README: all listed values are machine-learned estimates of what the stated method would give and should not be cited as calculations or measurements. Some random noise has been added.

Note that the surrogate HSE06 pair binding strength (energy by which the neutral pair lies below its separate neutral constituents) for the nearest-neighbour configuration of a single Bi atom replacing In and the H-on-P substitution in zinc-blende InP is about 2.2 eV.
Note that the surrogate r2SCAN+rVV10 relaxed work of separation (impurity left on the energetically preferred surface) for Sr(111) on N-ended Ta2N(-12-11) (ε-Fe2N structure) with F at an areal density of 10.8 nm^-2 trapped beneath the film (remark: this method has passed no lab check, and failed one on pairs that react) is about 1.33 J/m2.
Applied to the Ti_Hf substitutional defect adjacent to the Ru_i defect in polar orthorhombic HfO2, surrogate HSE06 gives the neutral binding energy (referenced to the two isolated neutral defects, positive if pairing is favoured) as 1.7 eV.
The table lists the surrogate HSE06 defect binding energy (pair and separate parts all uncharged, positive means bound) for a complex of interstitial Cr and the Si_Ge substitutional defect at nearest-neighbour separation in rutile GeO2 as 0.6 eV.
With the surrogate r2SCAN+rVV10 functional, the relaxed adhesion energy (work per area to split the interface, minimized over which surface keeps the impurity) for Ag(111)/K2NiF4-type Sr2TiO4(001) with an amount of S equivalent to 1.00 ML between film and substrate (remark: this method failed a lab check: a work of adhesion's change between two substrates) works out to 1.0 J/m2.
